Task: estimate the ML-r2SCAN+rVV10 result for the (100) surface of Cs3Ga13As10 in Pm-3.
Answer: specific surface energy 0.63 J/m^2

Task: estimate the ML-r2SCAN+rVV10 result for a (010) slab of orthorhombic GaLiSe<sub>2</sub>.
Answer: specific surface energy 0.51 J/m^2

Task: estimate the ML-r2SCAN+rVV10 result for a (010) slab of C<sub>12</sub>Sb<sub>4</sub>N<sub>12</sub>ClF<sub>31</sub> in P1.
Answer: specific surface energy 0.12 J/m^2

Q: What does ML-r2SCAN+rVV10 give for a (010) slab of PtCa<sub>3</sub> in Cmcm?
A: The specific surface energy is 0.55 J/m^2.

Q: What does ML-PBEsol give for a (10-11) slab of Zn<sub>6</sub>SrBa<sub>2</sub> in P6/mmm?
A: The specific surface energy is 0.65 J/m^2.

Task: estimate the ML-r²SCAN result for the (115) surface of Au2Ta3Ni15 in P4/mmm.
Answer: specific surface energy 2.24 J/m^2

Q: What does ML-r2SCAN+rVV10 give for a (010) slab of Sn<sub>3</sub>Mg<sub>8</sub>Se<sub>14</sub> in P2/c?
A: The specific surface energy is 0.53 J/m^2.

Task: estimate the ML-r²SCAN result for a (001) slab of CrLaCa<sub>2</sub>O<sub>5</sub>N in P2<sub>1</sub>.
Answer: specific surface energy 0.82 J/m^2

Task: estimate the ML-r²SCAN result for a (001) slab of Al<sub>3</sub>Si<sub>6</sub>Tc<sub>10</sub>Pt<sub>15</sub>Au<sub>6</sub> in Immm.
Answer: specific surface energy 1.03 J/m^2

Task: estimate the ML-r²SCAN result for a (21-34) slab of CuIrBa<sub>6</sub> in R-3.
Answer: specific surface energy 0.33 J/m^2

Task: estimate the ML-r²SCAN result for a (001) slab of NbHf<sub>2</sub>ScN<sub>4</sub> in P2/m.
Answer: specific surface energy 2.25 J/m^2

Q: What does ML-r²SCAN give for a (011) slab of Gd<sub>31</sub>TlO<sub>48</sub> in P1?
A: The specific surface energy is 1.04 J/m^2.

Task: estimate the ML-r²SCAN result for a (100) slab of Na<sub>2</sub>Ba<sub>2</sub>O<sub>6</sub> in I2<sub>1</sub>3.
Answer: specific surface energy 0.48 J/m^2

Q: What does ML-r²SCAN give for a (010) slab of Al<sub>5</sub>Rh<sub>2</sub>Ge<sub>5</sub> in Cmcm?
A: The specific surface energy is 0.94 J/m^2.

Q: What does ML-r²SCAN give for a (131) slab of TaCu<sub>3</sub>Te<sub>2</sub>Se<sub>2</sub> in Cmm2?
A: The specific surface energy is 0.54 J/m^2.

Q: What does ML-r2SCAN+rVV10 give for a (110) slab of CuSe<sub>2</sub>Br<sub>6</sub> in P-1?
A: The specific surface energy is 0.17 J/m^2.

Q: What does ML-r²SCAN give for a (100) slab of Nb<sub>3</sub>Zr<sub>11</sub>Y<sub>2</sub>N<sub>16</sub> in Cmmm?
A: The specific surface energy is 1.42 J/m^2.

Q: What does ML-r²SCAN give for a (10-14) slab of Ga<sub>8</sub>InFe<sub>3</sub>Sc<sub>3</sub> in R3?
A: The specific surface energy is 1.27 J/m^2.

Q: What does ML-r²SCAN give for a (100) slab of C<sub>11</sub>H<sub>20</sub>N<sub>2</sub>O in P2<sub>1</sub>?
A: The specific surface energy is 0.05 J/m^2.

Q: What does ML-r2SCAN+rVV10 give for a (103) slab of Cd<sub>6</sub>Te<sub>5</sub>S in P-42<sub>1</sub>m?
A: The specific surface energy is 0.41 J/m^2.

Task: estimate the ML-r²SCAN result for a (10-1) slab of IrInO in P2<sub>1</sub>/c.
Answer: specific surface energy 1.01 J/m^2

Task: estimate the ML-r²SCAN result for a (100) slab of Cd<sub>2</sub>SiS<sub>4</sub> in I-42m.
Answer: specific surface energy 0.37 J/m^2

Task: estimate the ML-r²SCAN result for a (112) slab of Zn<sub>6</sub>NbZr in P4/mmm.
Answer: specific surface energy 1.68 J/m^2

Task: estimate the ML-r2SCAN+rVV10 result for a (110) slab of SnK<sub>2</sub>S<sub>3</sub> in P-1.
Answer: specific surface energy 0.27 J/m^2